Estimates for ideal, clean interfaces

estimated r²SCAN+rVV10 run on film of YCuO2(11-22) [P63/mmc] on AgIn5Se8(001) [P-42m] finished: W_sep = 0.63 J m-2
estimated r²SCAN+rVV10 run on Ti(0001)/β-silicon nitride-structured Si3N4(10−10) interface (remark: this method failed its lab check) finished: W_sep = 3.96 J m-2
estimated r²SCAN+rVV10 run on film of YPt2(110) [Fd-3m] on NiSb2(010) [Pnnm] finished: W_sep = 2.21 J m-2
estimated r²SCAN+rVV10 run on film of As(0001) [R-3m] on Pa(110) [I4/mmm] finished: W_sep = 1.6 J m-2
estimated r²SCAN+rVV10 run on film of Ho(10-11) [P63/mmc] on YbIn(110) [Pm-3m] finished: W_sep = 2.07 J m-2
estimated r²SCAN+rVV10 run on film of PtSi(101) [Pnma] on TiO(001) [C2/m] finished: W_sep = 2.37 J m-2
estimated r²SCAN+rVV10 run on film of Nb2Se9(010) [P-1] on Ba3P4(110) [Fdd2] finished: W_sep = 0.99 J m-2
estimated r²SCAN+rVV10 run on film of MoC(10-10) [P-6m2] on Pt3Ge(101) [I4/mcm] finished: W_sep = 3.58 J m-2